ML estimates for materials that may not exist (not first-principles results)

Formula  Space group  Case  Functional  Remark  Result
TiHgSn2O6  R3  -  ML-DFT-HSE06  -  ε∞ 5.0
cubic hydrogen bromide  F-43m  -  ML-r2SCAN and r2SCAN+rVV10  -  ε∞ 2.8
monoclinic Y5SnSe5  C2/m  (31-1) facet  ML-DFT-r2SCAN  -  E_vac − EF 3.4 eV
amorphous silicon magnesium oxynitride (Mg/(Si+Mg) = 0.31, N/(N+O) = 0.11)  -  -  ML-r2SCAN with HSE06's shift  a learned potential made the glass; this method failed a lab check  predicted band gap energy by the Tauc method 5.9 eV
orthorhombic Ba2CuGeB2  Fmmm  -  ML-DFT-r2SCAN  -  bare plasma frequency ωpl 2.4 eV
monoclinic LiAlTi3O8  Cm  -  ML-DFT-HSE06  -  predicted energy gap 4.3 eV
triclinic S6H10MoN8O  P-1  -  ML-r2SCAN+rVV10  -  hole effective mass mh* 6 mₑ
tetragonal HfTiAu4  P4/mmm  -  ML-DFT-PBEsol  -  shear modulus μ 51 GPa
orthorhombic ZnBi3Pd3Au3  Fmmm  -  ML-DFT-r2SCAN  -  bare plasma frequency ωpl 5.0 eV
amorphous C90B4H6 at 3.057 g/cm³  -  -  ML-r2SCAN+rVV10  a learned potential made the glass  modulus of elasticity 678 GPa
InP/In0.3125Al0.5Ga0.1875As on In0.1875Al0.25Ga0.5625As(110)  -  -  ML-HSE06 + spin-orbit coupling  this method failed a lab check  Ev(InP) - Ev(In0.3125Al0.5Ga0.1875As) -0.1 eV
alpha-LiErO2  -  (103) facet, from the bulk band edges  ML-DFT-HSE06  4f levels left out  E_vac − E_VBM 5.8 eV
Bi2TeO6  Cmce  -  ML-r2SCANh  -  ε∞ 5.1
ErAs on InAs(001)  -  -  ML-DFT-r2SCAN  -  interfacial energy 0.7 J/m²
rhombohedral BaAg2Ga  R-3m  -  ML-DFT-r2SCAN  -  bulk modulus 45 GPa
orthorhombic MgRhIrAg  Pmmm  -  ML-DFT-r2SCAN  -  bulk modulus 167 GPa